These calculated values have been blurred a little, so none is exact

approximate HSE06 predicts that a nearest-neighbor pair of Te substituting for P and Te on the P site in zinc-blende GaP has a binding energy (positive if they attract) (Te_P(+1) + Te_P(+1) → Te_P–Te_P(+2)) of -0.72 eV. approximate HSE06 predicts that the nearest-neighbour pair of a single N atom replacing B and the C_B substitutional defect in bulk hexagonal BN has a binding energy (positive if they attract) (C_B(0) + N_B(0) → C_B–N_B(0)) of 0.64 eV. approximate HSE06 gives one Li atom in place of a host Ga atom as a nearest neighbour of an interstitial H atom in β-Ga2O3 an association energy for Li_Ga(-1) + H_i(+1) → Li_Ga–H_i(0) of 0.75 eV. approximate HSE06 gives the Ag_Zn-V_O complex in wurtzite ZnO (space group P63mc) a binding energy (Fermi level at the conduction band's bottom) of 1.78 eV.